# A fitted model's guesses for real and hypothetical materials

crystal & space group & theory & effective mass of a hole (m*$_h$) [m_e] \\
\hline
ordered Cs$_2$Te$_{0.25}$Se$_{0.75}$ & I4/mmm, No. 139 & ML-r2SCAN+rVV10 & 3.1 \\
potassium scandium selenide KScSe$_4$ & P4/nbm, No. 125 & ML-r2SCAN+rVV10 & 0.4 \\
Sr2La4Y2MgSe12 & I4/mmm & ML-r2SCAN+rVV10 & 0.9 \\
Na$_3$SiO$_3$(OH)·H$_2$O & P2$_1$/c, No. 14 & ML-DFT (r2SCAN) & 18 \\